Machine-learning estimates, not calculations

When a cubic TiIr3 (111)/hexagonal NbN (10-10) stack is calculated with ML-estimated r2SCAN+rVV10, the W_sep is 3.06 J/m².
When a bcc Na (110)/trigonal CaMg2Bi2 (10-11) stack is calculated with ML-estimated r2SCAN+rVV10 (remark: this method failed a lab check: work of separation), the W_sep is 0.42 J/m².
When a tetragonal Nb5Te4 (110)/tetragonal TiAl3 (001) stack is calculated with ML-estimated r2SCAN+rVV10, the W_sep is 1.76 J/m².
We ran ML-estimated r2SCAN+rVV10 on a hexagonal HfB2 (0001)/cubic HfB12 (111) stack and found that its W_sep is 9.2 J/m².
When Fm-3m NaCl(100) on I4/mmm Ba3In2O6(001) is calculated with ML-estimated r2SCAN+rVV10, the W_sep is 0.4 J/m².
When a B2 VTc (110)/monoclinic TiO (001) stack is calculated with ML-estimated r2SCAN+rVV10, the W_sep is 3.66 J/m².
We ran ML-estimated r2SCAN+rVV10 on Fdd2 Y3Ge5(010) on Pnma ZrPtGe(100) and found that its W_sep is 2.57 J/m².
We ran ML-estimated r2SCAN+rVV10 on I4/mcm Mo2B(101) on P4/nmm CaHCl(001) (remark: this method failed a lab check: work of separation) and found that its W_sep is 0.77 J/m².
When a tetragonal SrCu2O2 (100)/tetragonal BaO2 (110) stack is calculated with ML-estimated r2SCAN+rVV10, the W_sep is 0.83 J/m².
We ran ML-estimated r2SCAN+rVV10 on the RuB2 (110) (ruthenium diboride structure)/Ti (0001) interface (remark: this method has passed no lab check, and failed one on pairs that react) and found that its W_sep is 5.25 J/m².
We ran ML-estimated r2SCAN+rVV10 on an orthorhombic InGaN2 (100) [wurtzite (11-20)]/trigonal CaZn2P2 (10-11) stack and found that its W_sep is 1.5 J/m².
We ran ML-estimated r2SCAN+rVV10 on a bcc W (100)/hexagonal Nb2GaC (0001) stack and found that its W_sep is 5.32 J/m².
We ran ML-estimated r2SCAN+rVV10 on a cubic GeTe (100)/spinel ZnCr2O4 (100) stack and found that its W_sep is 1.22 J/m².
When a rock-salt InTe (100)/matlockite-type PbBrF (001) stack is calculated with ML-estimated r2SCAN+rVV10 (remark: this method failed a lab check: work of separation), the W_sep is 0.39 J/m².
When a L12 Ni3Si (100)/fcc Pd (111) stack is calculated with ML-estimated r2SCAN+rVV10, the W_sep is 4.73 J/m².
We ran ML-estimated r2SCAN+rVV10 on P63/mmc Zn(0001) on F-43m ZnSe(111)A (remark: this method failed a lab check: work of separation) and found that its W_sep is 0.58 J/m².
When P63/mmc Er(0001) on F-43m NbFeSb(110) is calculated with ML-estimated r2SCAN+rVV10 (remark: this method failed a lab check: work of separation), the W_sep is 3.08 J/m².
We ran ML-estimated r2SCAN+rVV10 on a rhombohedral BaTiF6 (10-10)/rock-salt KI (110) stack and found that its W_sep is 0.37 J/m².
When a cubic CoGa (111)/rhombohedral RbHoS2 (0001) stack is calculated with ML-estimated r2SCAN+rVV10 (remark: this method failed a lab check: work of separation), the W_sep is 0.42 J/m².
When a β-Ta2N (0001)/hexagonal Nb4AlC3 (0001) stack is calculated with ML-estimated r2SCAN+rVV10, the W_sep is 5.74 J/m².
When a cubic FeCo (110)/hexagonal Zr (0001) stack is calculated with ML-estimated r2SCAN+rVV10, the W_sep is 4.48 J/m².
We ran ML-estimated r2SCAN+rVV10 on the C-terminated Ti3AlC (111) (antiperovskite structure)/Bi (0001) interface (remark: this method has passed no lab check, and failed one on pairs that react) and found that its W_sep is 1.11 J/m².
We ran ML-estimated r2SCAN+rVV10 on Pb(111) on HfO2(111) (baddeleyite structure) (remark: this method failed a lab check: a work of adhesion's change between two substrates) and found that its W_sep is 0.46 J/m².
When a zircon-type CaCrO4 (110)/orthorhombic Al4CO4 (110) stack is calculated with ML-estimated r2SCAN+rVV10, the W_sep is 1.14 J/m².
When P63/mmc Be(10-11) on I-42d CuGaSe2(110) is calculated with ML-estimated r2SCAN+rVV10 (remark: this method failed a lab check: work of separation), the W_sep is 1.13 J/m².
When Pm-3n V3Si(100) on P6/mmm NbAu2(11-20) is calculated with ML-estimated r2SCAN+rVV10, the W_sep is 3.85 J/m².
We ran ML-estimated r2SCAN+rVV10 on a cubic LuMg (100)/cubic PbTiO3 (100) stack (remark: this method failed a lab check: work of separation) and found that its W_sep is 3.02 J/m².
We ran ML-estimated r2SCAN+rVV10 on a pyrite-type PtAs2 (110)/orthorhombic Zn2SnO4 (010) [spinel (110)] stack and found that its W_sep is 2.04 J/m².
We ran ML-estimated r2SCAN+rVV10 on Fd-3m Si(110) on Pna21 CdP2(110) and found that its W_sep is 1.81 J/m².
We ran ML-estimated r2SCAN+rVV10 on a rock-salt MgO (100)/cubic YNiBi (100) stack and found that its W_sep is 0.78 J/m².
When a hexagonal Ti (0001)/rhombohedral Sr2NI (0001) stack is calculated with ML-estimated r2SCAN+rVV10 (remark: this method failed a lab check: work of separation), the W_sep is 0.85 J/m².
We ran ML-estimated r2SCAN+rVV10 on a cubic Si (110)/rhombohedral RbIO3 (11-20) stack and found that its W_sep is 2.17 J/m².